According to an ML model of the study of adsorption in HSE06+D4 (starting from r²SCAN's structures), the (0001) surface of CdBi$_4$Te$_7$ (P$\bar{3}$m1) has a HSE06+D4 adsorption energy of hydrogen of 1.06 eV.
At the ML-RPBE level, the (001) surface of SnMgLa (I4/mmm) shows a DFT-RPBE CH$_3$ adsorption energy of 0.96 eV.
According to ML-RPBE, the (111) surface of FeCoGe2 (C2/m) has a C adsorption energy (RPBE) of 2.53 eV.
At the ML-RPBE level, the (0001) surface of Ag$_3$Pd$_2$ (R$\bar{3}$m) shows a N adsorption energy (RPBE) of 2.33 eV.
According to ML-RPBE, the (010) surface of Al$_2$Nb (Cmcm) has a DFT-RPBE CO adsorption energy of -1.38 eV.
According to an ML model of the study of adsorption in HSE06+D4 (starting from r²SCAN's structures), the (010) surface of Sr6ReO8 (Pca21) has a CO adsorption energy (HSE06+D4) of -1.03 eV.
At the ML-r²SCAN level, the (100) surface of Y$_3$Ba$_2$Ge$_4$ (Pnma) shows a r²SCAN adsorption energy of NH$_3$ of -0.95 eV.
According to ML-RPBE, the (0001) surface of Zr7Mo5C12 (P-62m) has a DFT-RPBE CO adsorption energy of -1.70 eV.
According to an ML model of the study of adsorption in HSE06+D4 (starting from r²SCAN's structures), the (130) surface of Ag$_2$Sb$_5$ (I4/m) has a HSE06+D4 adsorption energy of hydrogen of 0.17 eV.
According to an ML model of the study of adsorption in HSE06 (starting from r²SCAN's structures), the (11$\bar{2}$) surface of SnSe$_4$ (P2$_1$/c) has a hybrid-DFT (HSE06) adsorption energy for *C of 4.40 eV.
According to an ML model of the study of adsorption in HSE06 (starting from r²SCAN's structures), the (001) surface of Ni$_5$Ca$_6$ (I4/mmm) has an OH adsorption energy (HSE06) of -1.96 eV.
According to ML-r²SCAN, the (110) surface of Zn$_4$Ca (I4/mmm) has a H adsorption energy (r2SCAN) of -0.23 eV.
According to ML-RPBE, the (010) surface of TaTi$_2$B$_4$ (Imm2) has a C adsorption energy (RPBE) of 0.43 eV.
According to ML-r²SCAN, the (110) surface of LiGaTe$_2$ (lithium gallium telluride) (I$\bar{4}$2d) has a r²SCAN adsorption energy of NH$_2$ of 0.41 eV.
According to ML-RPBE, the (010) surface of SnCu3 (Pmmn) has a H adsorption energy (RPBE) of -0.13 eV.
At the ML-RPBE level, the (001) surface of Sc$_3$GeS$_2$ (Immm) shows a H adsorption energy (RPBE) of 0.31 eV.